Surrogate-model predictions

Compound; Space group; System; Theory; Remark; Result
zinc-blende ZnS; F-43m; O on S's site next to Sr on Zn's site; ML-HSE06; shallow levels aren't counted; transition level above valence band (+1/0) 0.11 eV
beta-Si3N4; P63/m; single B atom replacing Si immediately neighbouring substitutional Li on the Si site; ML-predicted HSE06; shallow levels aren't counted; ε(0/-1) above the valence band maximum 1.02 eV
diamond; -; substitutional magnesium on the carbon sublattice next to a potassium interstitial; ML-predicted HSE06; shallow levels aren't counted; energy of the +1/0 transition above the valence band top 1.76 eV
polar orthorhombic HfO2; -; nearest-neighbour configuration of one Sr atom in place of a host Hf atom and the Li_Hf substitutional defect; estimated HSE06; shallow levels aren't counted; -3/-5 charge-state transition energy above the VBM 2.38 eV
bulk 2H-MoS2; -; As_S-Hf_Mo pair; ML-predicted HSE06; shallow levels aren't counted; -2/-3 thermodynamic level (from VBM) 1.36 eV
2H-AlN; -; scandium atom occupying an aluminum site paired with tungsten in place of one aluminum atom; surrogate HSE06; shallow levels aren't counted; 0/-1 level, VBM-referenced 4.74 eV
corundum (Al2O3); -; O vacancy and the Be_Al substitutional defect on neighbouring sites; estimated HSE06; shallow levels aren't counted; (+1/0) level measured from the valence band maximum 4.38 eV
4H-SiC; -; As on Si's site next to Ga on C's site; ML-HSE06; shallow levels aren't counted; thermodynamic charge transition level (+1/0) from the valence band 0.72 eV
alpha-SnO; P4/nmm; C on O's site next to S on O's site; ML-HSE06; shallow levels aren't counted; +4/+1 thermodynamic level (from VBM) 0.18 eV
fluorite CaF2; -; 1NN complex of Zn occupying one Ca site with the S-on-F substitution; ML-HSE06; shallow levels aren't counted; ε(-1/-3) referenced to the valence band edge 8.83 eV
c-BAs; -; B vacancy directly beside a single Ti atom replacing B; ML-predicted HSE06; shallow levels aren't counted; +1/0 ionization level above the VBM 0.14 eV
β-Ga2O3; -; Mg on Ga's site next to W on Ga's site; ML-estimated HSE06; shallow levels aren't counted; thermodynamic 0/-1 level above the valence band 3.98 eV
silicon; -; Cr_i-Fe_i pair; ML-estimated HSE06; shallow levels aren't counted; +2/+1 level, VBM-referenced 0.43 eV
m-ZrO2; -; W on Zr's site next to interstitial Cr; estimated HSE06; shallow levels aren't counted; position of the +3/+2 level above the VBM 2.58 eV
germanium; -; Cr_i-Cr_i complex; ML-HSE06; shallow levels aren't counted; +1/0 ionization level above the VBM 0.58 eV
wurtzite ZnO; -; Al_Zn-N_O complex; ML-estimated HSE06; shallow levels aren't counted; transition level for +1/0 relative to the VBM 0.57 eV
hexagonal La2O3; -; Si substituting for La with Cu occupying one La site as its nearest neighbour; ML-HSE06; shallow levels aren't counted; ε(-1/-3) referenced to the valence band edge 4.78 eV
hafnon, HfSiO4; -; Be_Si-Zn_Hf complex; estimated HSE06; shallow levels aren't counted; ε(+1/0) − E_V 0.42 eV
wurtzite GaN; P63mc; Mn on Ga's site next to interstitial Cl; estimated HSE06; shallow levels aren't counted; location of ε(+2/+1) above the valence band edge 0.26 eV
bixbyite In2O3; -; nearest-neighbor pair of a copper interstitial and interstitial beryllium; estimated HSE06; shallow levels aren't counted; transition level above valence band (+3/+1) 2.41 eV
rutile GeO2; -; Te substituting for O next to Lu at a site normally held by Ge; ML-HSE06; shallow levels aren't counted; thermodynamic charge transition level (+1/0) from the valence band 1.74 eV